Properties predicted by machine learning (not first-principles results)

Within ML-r²SCANh, monoclinic Sr3Bi2MoO9 (space group C2/m) is found to have a static dielectric constant of 53.4.

monoclinic Zn3Mo2S9 (space group P21/m) was studied in ML-HSE06 hybrid DFT, where its static dielectric constant equals 7.2.

Within ML-r²SCANh, tetragonal Li4GeCl2O3 (space group I4/mmm) is found to have a static dielectric constant of 9.6.

BiInScF6 (space group P312) was studied in ML-r2SCAN meta-GGA, where its static dielectric constant equals 19.2.